| Formula | Symmetry | Method | Mean electron mass [electron masses] |
|---|---|---|---|
| C20H14CdN16S2 | No. 2 | ML-r2SCAN+rVV10 | 8.6 |
| CrOS6Y4 | No. 31 | ML-r2SCAN, without spin-orbit coupling, over all directions | 3.9 |
| K4SrSe2Br8 | R-3c | ML-r2SCAN+rVV10 | 2.13 |
| AgIrF6 | C2/m | ML-r2SCAN | 11.2 |
| Cu2LaO11Ta3 | No. 71 | ML-r2SCAN | 2.19 |
| NaKSiS3 | C2/m | ML-r2SCAN+rVV10 | 0.90 |
| K2HgBe2S4 | C2/m | ML-r2SCAN | 0.53 |
| F4In2O2Os | No. 12 | ML-r2SCAN | 0.51 |
| RbCeHgTe3 | Cmcm | ML-r2SCAN+rVV10 | 0.92 |
| Ni3O14P4Zn | No. 14 | ML-r2SCAN+U | 27.0 |
| rubidium aluminate (RbAlO2) | No. 227 | ML-r2SCAN+rVV10 | 0.41 |
| Ga2H12N2Se7V3 | No. 4 | ML-r2SCAN+rVV10 | 7.4 |
| Cl4Co5Mo4Na2O16 | No. 2 | ML-r2SCAN+U | 8.2 |
| CuInP2S6 | Cc | ML-r2SCAN+rVV10 | 0.36 |
| B7HfLi7N18Ti2 | No. 141 | ML-r2SCAN | 1.36 |
| AcAlWO6 | P-31c | ML-r2SCAN | 1.45 |